Estimates, from a fitted model

# ML-estimated band gap energy [electron volts]; ML-estimated polycrystalline shear modulus [GPa]; ML-estimated melting point [K]
MnGaSSe2 = 1.75 19.8 1182
Bi2.88La1.12Ti3O12 = 3.57 62 1524
Sn0.721Ge0.309Te = 0.39 15.7 847
BeFe2O4 = 2.02 82 1678
Li5SiAs3 = 1.75 31.7 1329
Rb2SnF6 = 7.62 12.5 981
IrSbS4 = 1.38 30.7 1164
MnSn2O4 = 2.27 31.3 1308